Machine-learning estimates for real and hypothetical materials

PrPS in Pnma
functional: ML-vdW-DF3-opt2
remark: 4f levels left out
predicted band-gap energy: 0.16 eV